At the ML-r2SCAN+D3 level, melt-quenched amorphous Si₂As₂₂Sb₇₆ (at.%) (remark: a learned potential made the glass) shows a predicted electronic band gap ignoring tail states of 1.06 eV.